# Values estimated by a neural network for materials that may not exist

| formula | space group | case | method | remark | result |
|---|---|---|---|---|---|
| Ag$_3$AsS$_4$ (010) on top of AlP (111)A, fit 2 | - | - | ML-r²SCAN+rVV10 | this method failed a lab check | work of separation 1.26 J/m² |
| RhV$_3$Si$_6$ | P-1 | - | ML-r²SCAN+U | without LO-TO splitting | highest zone-center phonon frequency 476 cm-1 |
| Co$_2$FeAl (111)/PtF$_4$ (100) stack | - | - | ML-r²SCAN+rVV10 with HSE06 band edges | this method failed a lab check | electron barrier 1.48 eV |
| Zr6MnVS12 | P4/mmm | - | ML-DFT (r2SCAN) | - | bulk modulus 77 GPa |
| BaTi$_4$Te$_9$ | Pmmn | Ba diffusing interstitially, ion charge: 2, path: the easiest | ML-r²SCAN on a learned potential's paths | - | migration barrier 1.31 eV |
| KTlCd$_2$Te$_4$(001) | I-42m | - | ML-r²SCAN+rVV10 | - | ionization energy 4.89 eV |
| Zn (0001) coating on WO$_3$ (−101) | - | - | ML-r²SCAN+rVV10 with HSE06 band edges | - | electron barrier 0.11 eV |
| YPt$_2$ (110)/hexagonal BN (0001) stack | - | - | ML-r²SCAN+rVV10 with HSE06 band edges | this method failed a lab check | electron barrier 2.11 eV |
| LiCrZrS$_4$ | Imma | S interstitial | ML-r²SCAN+rVV10 with HSE06 band edges | further charges may be stable | transition level above valence band (+1/0) 0.58 eV |
| CuIn$_2$Ga$_8$(103) | P4/mmm | - | ML-RPBE | - | adsorption energy of O by RPBE 0.13 eV |
| 6H SiC (0001)A/BeTe (110) stack | - | - | ML-r²SCAN+rVV10 with HSE06 band edges | - | valence offset (film less substrate) -0.98 eV |
| Hf$_7$Zr(CN$_2$)$_4$N$_8$ | P3m1 | - | ML-r²SCANh | - | formation energy -1.30 eV/atom |
| Ag$_4$HgCdSi$_2$S$_8$ | P1 | - | ML-DFT (r2SCAN) | - | electronic permittivity by r2SCAN 6.22 |
| LaGaO$_3$ (110)/MgB$_9$N (0001) stack | - | - | ML-r²SCAN+rVV10 with HSE06 band edges | - | valence offset (film less substrate) -2.62 eV |
| Hf$_{15}$Ge$_{10}$Si$_{8.3}$O$_{66.7}$ glass | - | - | ML-r²SCAN+rVV10 | a learned potential made the glass | formation energy -2.89 eV/atom |
| Co | Fm-3m | single zinc impurity atom | ML-DFT (r2SCAN) | - | heat of solution from its element 0.06 eV |